At the ML-r2SCAN+rVV10 with HSE06 band edges level, Sc2O3(100) on ZrS3(001) shows a valence band offset (Sc2O3 relative to ZrS3) of -0.42 eV.
At the ML-DFT-r2SCAN level, the (012) surface of Hf3U3SeS (Pmmn) shows an electron work function of 3.42 eV.
According to an ML model of a dielectric-dependent hybrid + spin-orbit coupling, SrHf0.5Sn0.5O3/KNbO3 on NdScO3(001) (remark: this method failed a lab check) has a valence band offset (SrHf0.5Sn0.5O3 relative to KNbO3) of -0.71 eV.
According to ML-DFT-r2SCAN, ZnBaF4 (Cmc2_1, No. 36) has an average electron effective mass of 0.53 mₑ.
According to ML-DFT-r2SCAN, PdSn3 on Ga2AsSb(110) has an interface energy of 0.47 J/m^2.
At the ML-r2SCAN, quasi-harmonic to first order level, Ca4B6O13 (Pm, No. 6) shows a r2SCAN-calculated average linear thermal expansivity at room temperature of 7.4 10⁻⁶/K.
At the ML-DFT-r2SCAN level, ReNa2K3O6 (C2/m, No. 12) shows a predicted energy gap of 2.76 eV.
At the ML-DFT-r2SCAN level, the (100) surface of Zr3SO8 (P21/c) shows an IP of 6.98 eV.